Machine-learning estimates, not calculations

SiC, interstitial P [+1], 3C | ML-estimated r2SCAN | activation energy for migration: 1.87 eV
zinc-blende GaAs, F substituting for As and the O_i defect side by side | ML-estimated HSE06 (remark: shallow levels aren't counted) | +2/0 charge-state transition energy above the VBM: 0.64 eV
HfO2 (space group Pca21), Ba_Hf-V_Hf pair | estimated HSE06 (remark: shallow levels aren't counted) | 0/-2 level relative to the VBM: 1.69 eV
Hf0.5Zr0.5O2 in hafnia's polar orthorhombic form, with Hf and Zr in alternate (001) planes, Ga_O substitutional defect directly beside the K-on-Hf substitution | estimated HSE06 | binding energy for Ga_O(+1) + K_Hf(-3) → Ga_O–K_Hf(-2): 1.63 eV
Si3N4, mobile interstitial Re in charge state +1, β-phase | ML-r2SCAN | migration enthalpy: 1.09 eV
hexagonal La2O3, interstitial fluorine atom complexed with an interstitial vanadium atom | ML-HSE | binding energy (positive if they attract) (F_i(-1) + vanadium_i(+1) → F_i–vanadium_i(0)): 0.46 eV
zinc-blende ZnSe, N replacing a Se atom next to an extra, interstitial C atom | estimated HSE06 (remark: shallow levels aren't counted) | E(+1/0) − E_VBM: 1.37 eV
θ-Al2O3, W_Al + V_Al complex in the 0 charge state | ML-r2SCAN | rate-limiting migration barrier: 3.05 eV